According to ML-r2SCAN meta-GGA, NiCrBeHo₃B₈ (Pbam) has a G of 178 GPa.

At the ML-r2SCAN meta-GGA level, Co3V (Fm-3m) shows a G of 94 GPa.

According to ML-r2SCAN+rVV10, Cu₂BiSbSe₄ (Pmn2₁) has a G of 18 GPa.

According to ML-r2SCAN meta-GGA, Ni₃Ag (P2₁/m) has a G of 61 GPa.

At the ML-r2SCAN meta-GGA level, SnSr₂Se₄ (P2₁/m) shows a G of 14 GPa.

According to ML-r2SCAN meta-GGA, Al₅MgZr₂ (P4/mmm) has a G of 83 GPa.

According to ML-r2SCAN meta-GGA, Ca₆SrBa (P2₁3) has a G of 7 GPa.

At the ML-r2SCAN meta-GGA level, BaMgO₄ (P1̄) shows a G of 32 GPa.